Within ML-r²SCAN+U, Mn2CuSiSnO8 [Pnma] is found to have an estimated VBM–CBM gap of 1.04 eV.